Provenance: each value below was estimated by a machine-learned model emulating the named method, and none was calculated or measured. Some random noise has been added.

For the interfacial work of separation (both surfaces relaxed, impurity retained by the one that binds it more strongly) of a film of NiAl(110) on LaScO₃(100) with F at an areal density of 12.0 nm^-2 at the interface (remark: this method failed a lab check: a work of adhesion's change between two substrates), ML-estimated r2SCAN+rVV10 yields 1.8 J m-2.
What does ML-estimated HSE06 hybrid DFT give for the binding energy of the complex (positive if bound) for neutral defects of a vacancy of C next to Co on Si's site in 3C-SiC (F-43m)? about 3.1 eV.
Within the ML-estimated r2SCAN meta-GGA approximation, the segregation energy (negative when the best interface site is more stable than a site inside the semiconductor) for TiPt₃ (relaxed from COD 1539263) on Si(100) with an extra Cr atom between lattice sites at the interface (remark: an idealized interface) takes the value about -1.1 eV.
Note that the ML-estimated HSE06 hybrid DFT trapping energy (energy released when the neutral cluster binds one more neutral interstitial) for Cu at an interstitial site held at a cluster of four C substituted next to a vacancy in Si is 2.54 eV.
The best-site segregation energy that ML-estimated r2SCAN meta-GGA assigns to the Mg_Si substitutional defect at the interface of Ca on Si(111) (remark: an idealized interface) is about -1.50 eV.
ML-estimated r2SCAN meta-GGA predicts the best-site segregation energy for the Sr (fcc)/Si(110) interface with interstitial Fe (remark: an idealized interface) to be -1.7 eV.
Our ML-estimated r2SCAN meta-GGA estimate of the interfacial segregation energy (energy at the preferred interface site, taking the semiconductor interior as zero) for one Zr atom in an interstitial position at the boundary between Si(100) and a film of Ni₅Ga₃ (remark: an idealized interface) is about -2.2 eV.
Note that the ML-estimated r2SCAN meta-GGA interfacial segregation energy (energy at the preferred interface site, taking the semiconductor interior as zero) for a single Cr interstitial at the plane of contact between HfGe₂ (C49) and Si(100) (remark: an idealized interface) is about -1.72 eV.
In the case of the scandium–hafnium complex (Sc<sub>i</sub>–Hf<sub>i</sub>) in Si (silicon), the binding energy for neutral pair from neutral constituents (isolated defects minus complex) from ML-estimated HSE06 hybrid DFT is 1.5 eV.
The predicted work of separation (relaxed separated slabs minus the joined interface, per unit area, with the impurity on its preferred side) for an interface holding 8.4 atoms of S per square nanometre between Al(111) and B-terminated HfB₂(0001) (remark: this method has passed no lab check, and failed one on pairs that react), using ML-estimated r2SCAN+rVV10, is 1.7 J m-2.
Q: What is the ML-estimated HSE06 hybrid DFT binding energy of the complex for neutral pair from neutral constituents (isolated defects minus complex) for Re on Ga's site next to interstitial Ni in CuAu-I ordered InGaAs2 (P-4m2, an ordered alloy)? A: 1.0 eV.
The ML-estimated HSE06 hybrid DFT result for the pairing energy (positive if bound) for neutral pair from neutral constituents of chlorine at an interstitial site neighboring boron at a substitutional site in diamond-cubic germanium (Fd-3m) is 1.03 eV.
Question: For interstitial Au next to interstitial Zr in bixbyite In2O3 (Ia-3), what is the binding energy of the complex (neutral pair from neutral constituents, isolated defects minus complex) in ML-estimated HSE06 hybrid DFT? Answer: 1.19 eV.
For the bromine–cobalt complex (BrSi–CoSi) in Si (silicon), the binding energy (neutral defects, positive if bound) expected from ML-estimated HSE06 hybrid DFT is 2.4 eV.
The E_bind for neutral pair from neutral constituents (positive if bound) obtained with ML-estimated HSE06 hybrid DFT for the vacancy–Ni complex (VSn–NiSn) in rutile stannic oxide is 0.84 eV.
Note on the chromium–scandium complex ($\mathrm{Cr_{i}}$–$\mathrm{Sc_{i}}$) in zinc-blende SiGe (ordered alloy phase): binding energy E$_{b}$ for neutral defects (positive = bound) with ML-estimated HSE06 hybrid DFT is 1.0 eV.
Note that the ML-estimated r2SCAN meta-GGA segregation energy (dopant energy at the best interface site minus that inside the semiconductor) for the V₃Ge/Si(100) heterointerface hosting Bi on a host lattice site (remark: an idealized interface) is -1.6 eV.
